Learned estimates of DFT results:

We ran ML-DFT-r2SCAN on Pd4F3Cu (I4/mmm) and found that its plasma energy ħω_p is 2.23 eV.